ZrN(100)–phosphorene monolayer interface by ML-r2SCAN+rVV10 => unrelaxed work of adhesion 1.40 J m⁻²
monolayer PtSe2 on Nb2CS2 by ML-r2SCAN+rVV10 => unrelaxed work of adhesion 0.31 J m⁻²
monolayer GeS on Ta2Se by ML-r2SCAN+rVV10 => unrelaxed work of adhesion 0.33 J m⁻²
Bi(0001)–ZrS2 monolayer interface by ML-r2SCAN+rVV10 => unrelaxed work of adhesion 0.35 J m⁻²
Ta(110)–MoTe2 monolayer interface by ML-r2SCAN+rVV10 => unrelaxed work of adhesion 1.57 J m⁻²
monolayer BiOCl on Pt(111) by ML-r2SCAN+rVV10 => unrelaxed work of adhesion 0.46 J m⁻²
monolayer MoSe2 on Bi(0001) by ML-r2SCAN+rVV10 => unrelaxed work of adhesion 0.29 J m⁻²
Ti(10-11)–WSe2 monolayer interface by ML-r2SCAN+rVV10 => unrelaxed work of adhesion 1.86 J m⁻²